Approximate values: calculated results with some random noise added.

Result for the complex formed by oxygen-site carbon and hafnium-site tantalum in ferroelectric orthorhombic HfO2, approximate r2SCAN meta-GGA level, binding energy of the complex (energy released on pairing) for C_O²⁻ + Ta_Hf⁻ → (C_O-Ta_Hf)³⁻: about 0.2 eV.
If you need the binding energy of the complex (energy released on pairing) for p-type limit, EF = Ev for the complex formed by arsenic-site carbon and a vacancy on the arsenic sublattice in zinc-blende AlAs, approximate HSE06 hybrid DFT gives 0.7 eV.
For the complex formed by silicon-site aluminum and silicon-site scandium in 4H-SiC (No. 186), approximate r2SCAN meta-GGA gives the binding energy of the complex (energy released on pairing) for Al_Si⁻ + Sc_Si⁰ → (Al_Si-Sc_Si)⁻ as about -0.35 eV.
Method: approximate r2SCAN meta-GGA; property: binding energy of the complex (energy released on pairing) for Cl_S⁺ + Ti_Mo⁻ → (Cl_S-Ti_Mo)⁰; structure: the complex formed by sulfur-site chlorine and molybdenum-site titanium in 2H-MoS2 (No. 194); value: about 1.30 eV.
In the case of N on O's site next to Zn on Al's site in alpha-Al2O3 (R-3c), the binding energy of the complex (energy released on pairing) for N_O⁺ + Zn_Al⁻ → (N_O-Zn_Al)⁰ from approximate HSE06 hybrid DFT is about 0.59 eV.
If you need the binding energy of the complex (energy released on pairing) for N_O⁻ + N_O⁰ → (N_O-N_O)⁻ for the complex formed by oxygen-site nitrogen and oxygen-site nitrogen in tetragonal rutile SnO2, approximate HSE06 hybrid DFT gives about 0.15 eV.
